Machine-learning estimates, not calculations

rock-salt MgO, interstitial Co next to interstitial Fe / surrogate HSE06 / binding energy for all-neutral constituents: 0.52 eV
monoclinic ZrO2, nearest-neighbor pair of hafnium in place of one zirconium atom and arsenic on the zirconium site / ML-estimated HSE06 / pair binding energy for a Fermi level at mid-gap: 0.03 eV
4H-SiC [P63mc], scandium replacing a silicon atom paired with a nitrogen interstitial / estimated HSE06 / binding energy (positive if they attract) (Fermi level at mid-gap): 0.59 eV
monoclinic HfO2, N_O-Si_O pair / ML-HSE06 / binding energy (positive if they attract) (N_O(-1) + Si_O(+4) → N_O–Si_O(+3)): 2.82 eV
α-CaF2, Be_Ca-C_F complex / ML-predicted HSE06 / binding energy (Fermi level at mid-gap): 2.29 eV
Hf0.5Zr0.5O2 in hafnia's polar orthorhombic form, with Hf and Zr in alternate (001) planes, Fe-on-Hf substitution and one Si atom in place of a host Hf atom on neighbouring sites / ML-HSE06 / binding energy (positive if they attract) (Fe_Hf(+1) + Si_Hf(+1) → Fe_Hf–Si_Hf(+2)): 0.18 eV
zinc-blende GaAs, F occupying one As site immediately neighbouring an interstitial Li atom / ML-estimated HSE06 / binding energy when E_F lies at mid-gap: 0.38 eV
alpha-quartz GeO2 [P3121], N on O's site next to Sc on Ge's site / ML-predicted HSE06 / binding energy (Fermi level at the host's own trapped hole's level): 2.4 eV
zinc-blende ZnTe, H_i carrying total charge -1 / ML-estimated r2SCAN / migration barrier: 0.84 eV
InGaZnO4 [P2/m], nearest-neighbor pair of a Na interstitial and a Si_O substitution, an ordered alloy / surrogate HSE06 / binding energy at E_F = the conduction band's bottom: 1.02 eV
Ge, W_Ge with a neighbouring V_Ge, q = +1, diamond-cubic / surrogate r2SCAN / activation energy for migration: 1.59 eV
wurtzite GaN, nearest-neighbor pair of a Mo_Ga substitution and boron substituting for gallium / ML-HSE06 / fixed-charge binding energy (q = +2): 0.25 eV
hexagonal La2O3, Y occupying one La site and a single W atom replacing La on neighbouring sites / surrogate HSE06 / binding energy (positive if they attract) (W_La(-1) + Y_La(0) → W_La–Y_La(-1)): 0.16 eV
wurtzite AlN, Hf on Al moving with a neighbouring V_Al in charge state -2 / ML-estimated r2SCAN / activation energy for migration: 2.72 eV
theta-Al2O3, Si substituting for Al immediately neighbouring a single Co interstitial / surrogate HSE06 (remark: shallow levels aren't counted) / location of ε(0/-1) above the valence band edge: 6.39 eV
cubic BN, extra, interstitial Cr atom beside substitutional Li on the B sublattice / surrogate HSE06 / binding energy (positive if they attract) (Li_B(-1) + Cr_i(+2) → Li_B–Cr_i(+1)): 3.4 eV
zinc-blende ZnSe, complex of one Y atom in place of a host Zn atom and an interstitial Cr atom at nearest-neighbour separation / ML-estimated HSE06 (remark: shallow levels aren't counted) / location of ε(+3/+2) above the valence band edge: 0.13 eV
diamond cubic Si [Fd-3m], interstitial Cr paired with one N atom in an interstitial position at nearest-neighbour distance / ML-predicted HSE06 / equilibrium binding energy at the conduction band's bottom: 1.89 eV
beta-Ga2O3 [C2/m], nearest-neighbor pair of interstitial fluorine and iron replacing a gallium atom / estimated HSE06 (remark: shallow levels aren't counted) / thermodynamic charge transition level (-1/-2) from the valence band: 4.06 eV
Si3N4 [P63/m], Lu interstitial in the +3 charge state, β-phase / estimated r2SCAN / migration energy: 0.44 eV
quartz (SiO2) [P3221], Ge at a site normally held by Si with substitutional Y on the Si site as its nearest neighbour / ML-estimated HSE06 / binding energy associated with Ge_Si(0) + Y_Si(-1) → Ge_Si–Y_Si(-1): 0.01 eV
C [Fd-3m], +1 state of diffusing Mo interstitials, diamond-cubic / ML-r2SCAN / rate-limiting migration barrier: 2.8 eV
rutile SnO2, Cl on O's site next to interstitial H / ML-estimated HSE06 / binding energy (positive if they attract) (Cl_O(+1) + H_i(+1) → Cl_O–H_i(+2)): -0.26 eV
2H-WSe2 [P63/mmc], nearest-neighbor pair of an extra, interstitial H atom and interstitial Cu / ML-predicted HSE06 / equilibrium binding energy at the conduction band's bottom: 0.6 eV